Estimates, from a fitted model

# ML-estimated band gap energy [electron-volts]; ML-estimated room-temperature thermal conductivity [W/(m K)]; ML-estimated atomic volume [Å³ per atom]
KCu₂F₃: 3.6, 0.85, 15.43
CoHO (P4/nmm, no. 129): 2.1, 8.5, 7.98
Rb₂AgBi₀.₅₃Sb₀.₄₇Cl₆: 2.6, 0.385, 30.3
Ca₂Sb₁.₈Nb₀.₂O₇: 4.5, 2.60, 12.40
Gd2CoPO6: 3.3, 2.40, 11.61
KCd₂I₄Cl: 3.3, 0.393, 37.1
MoS0.5Se1.5: 1.7, 24.7, 19.47
Sn2Te6Ag2Au2: 0.23, 0.487, 29.4
Ca₃In₂P₄: 1.5, 2.59, 24.1
RbSr₂(PO₃)₅: 7.7, 1.36, 14.25
Cs₆CuSe₂O₁₀: 2.7, 0.97, 22.7
Tl2Ag3P3S12: 2.4, 0.498, 23.0
Ag2GeTeO6: 2.2, 2.38, 12.98
Sb₃ClSe₆: 1.3, 0.76, 26.9
Rb₂Cr₃SbS₇: 1.2, 1.16, 22.5
Sr₀.₂Ca₂.₈Fe₂O₅F₂: 2.4, 4.63, 12.37